Neural-network predictions

We ran ML-DFT-r2SCAN on Dy2MgPt2 in P4/mbm, #127 and found that its bulk resistivity at room temperature is 34.3 μΩ·cm. We ran ML-DFT-r2SCAN on Fe2Co4SnSb in P-6m2, #187 and found that its bulk resistivity at room temperature is 23.0 μΩ·cm. We ran ML-DFT-r2SCAN on SrZn3In2 in C2/m, #12 and found that its bulk resistivity at room temperature is 28.0 μΩ·cm. We ran ML-DFT-r2SCAN on Sm2Pd4Ga3 in Cmce, #64 and found that its bulk resistivity at room temperature is 97 μΩ·cm. We ran ML-PBEsol+SOC on Ca3Al4Zn2Fe7 in Pmn21, #31 and found that its bulk resistivity at room temperature is 87 μΩ·cm. We ran ML-DFT-r2SCAN on HfMn2C2 in P-1, #2 and found that its bulk resistivity at room temperature is 59 μΩ·cm. We ran ML-DFT-r2SCAN on PrNi2AlSb2 in Cmmm and found that its bulk resistivity at room temperature is 28.2 μΩ·cm. We ran ML-DFT-PBEsol on TaRh3 in Pm-3m, #221 and found that its bulk resistivity at room temperature is 7.8 μΩ·cm.